Properties predicted by machine learning for real and hypothetical materials (not first-principles results):

Calculations on GaNiAu5 (10-11) (space group R-3m) with ML-DFT-r2SCAN yield an adsorption energy of H2O by r2SCAN of -0.45 eV.

With ML-DFT-r2SCAN, we obtain for CeNi5Sn (0001) (space group P6_3/mmc) an adsorption energy of CH3 by r2SCAN of 0.14 eV.

Calculations on Cs3Rb9Sb3AsS16 (101) (space group I-42m) with an ML model of the study of adsorption in HSE06 (starting from r2SCAN+rVV10's structures) yield an adsorption energy of S by HSE06 of 0.26 eV.

Calculations on Y3Ir3Zn (001) (space group Cmcm) with ML-RPBE yield an adsorption energy of H by RPBE of -0.64 eV.

Calculations on PrCaAl (101) (space group Pnma) with ML-RPBE yield an adsorption energy of Cl by RPBE of -2.67 eV.

Calculations on Ta4Pd3Se6S8 (0001) (space group P-3) with ML-RPBE yield an adsorption energy of OH by RPBE of 1.21 eV.

With an ML model of the study of adsorption in HSE06 (starting from r2SCAN's structures), we obtain for La12MgNi5 (105) (space group Immm) an adsorption energy of O by HSE06 of -3.17 eV.

With an ML model of the study of adsorption in HSE06+D4 (starting from r2SCAN's structures), we obtain for the (201) surface of Ba3Ag2PdPt2S6 (space group Pmmn) an adsorption energy of O by HSE06+D4 of 1.22 eV.

Calculations on La2CuCrO6 (100) (space group P-1) with ML-RPBE yield an adsorption energy of CH3 by RPBE of 0.31 eV.

Calculations on FeTe3O7Cl (010) (space group P2_1/c) with an ML model of the study of adsorption in HSE06+D4 (starting from r2SCAN's structures) yield an adsorption energy of NH3 by HSE06+D4 of -1.05 eV.

Calculations on CeYErHfGa (20-1) (space group Pm) with ML-RPBE yield an adsorption energy of H by RPBE of -0.88 eV.

With ML-RPBE, we obtain for La3Pt2Ga2 (100) (space group Pbcm) an adsorption energy of CO by RPBE of -1.49 eV.

With ML-RPBE, we obtain for Ti3MnPd4 (112) (space group P4/mmm) an adsorption energy of H by RPBE of -0.56 eV.

Calculations on LiMo6Se7 (10-11) (space group R-3) with ML-DFT-r2SCAN yield an adsorption energy of C by r2SCAN of 3.43 eV.

With an ML model of the study of adsorption in HSE06 (starting from r2SCAN's structures), we obtain for LiCdAlTe3 (100) (space group C222_1) an adsorption energy of S by HSE06 of 0.38 eV.

With ML-RPBE, we obtain for BiSb3S6 (211) (space group I4_122) an adsorption energy of O by RPBE of 1.31 eV.

Calculations on the (100) surface of Zr4Os3O14 (space group Cmmm) with ML-RPBE yield an adsorption energy of Cl by RPBE of 0.05 eV.

With ML-RPBE, we obtain for the (001) surface of AsSe2 (space group C2/m) an adsorption energy of H by RPBE of 0.63 eV.

Calculations on Pd2InPb3 (010) (space group Fmm2) with ML-RPBE yield an adsorption energy of COOH by RPBE of 0.06 eV.

With ML-RPBE, we obtain for Co2FeTl (111) (space group Cmcm) an adsorption energy of H by RPBE of -0.35 eV.

Calculations on the (10-11) surface of Ta2CSe2 (space group R-3m) with ML-DFT-r2SCAN yield an adsorption energy of Cl by r2SCAN of -1.26 eV.

Calculations on CsAg15B2 (0001) (space group P-3) with ML-RPBE yield an adsorption energy of OH by RPBE of -0.20 eV.

Calculations on Co4Te (121) (space group I4/m) with ML-RPBE yield an adsorption energy of OH by RPBE of 0.16 eV.

With an ML model of the study of adsorption in HSE06 (starting from r2SCAN's structures), we obtain for the (11-21) surface of OPdP (space group P-62m) an adsorption energy of S by HSE06 of -0.64 eV.

With an ML model of the study of adsorption in HSE06+D4 (starting from r2SCAN's structures), we obtain for Mn2Si (112) (space group I4/mcm) an adsorption energy of H by HSE06+D4 of -0.83 eV.

Calculations on Y2MgAlCo2Rh2 (110) (space group P1) with ML-DFT-r2SCAN yield an adsorption energy of H by r2SCAN of -0.88 eV.

Calculations on Mo2Te3 (010) (space group P2_1/m) with ML-RPBE yield an adsorption energy of C by RPBE of 3.52 eV.

Calculations on Y5Pd8 (10-1) (space group C2/m) with an ML model of the study of adsorption in HSE06 (starting from r2SCAN's structures) yield an adsorption energy of H by HSE06 of -0.63 eV.

Calculations on the (102) surface of Ba2TiO4 (dibarium titanate) (space group I4/mmm) with ML-RPBE yield an adsorption energy of O by RPBE of 2.06 eV.

With ML-DFT-r2SCAN, we obtain for the (01-18) surface of Sr2La2As3 (space group R-3m) an adsorption energy of H by r2SCAN of -0.76 eV.

With an ML model of the study of adsorption in HSE06+D4 (starting from r2SCAN's structures), we obtain for the (001) surface of Eu3Ru2O7 (space group I4/mmm) an adsorption energy of OH by HSE06+D4 of 0.34 eV.

With an ML model of the study of adsorption in HSE06+D4 (starting from r2SCAN's structures), we obtain for Ta5W (100) (space group C2/m) an adsorption energy of H by HSE06+D4 of -1.20 eV.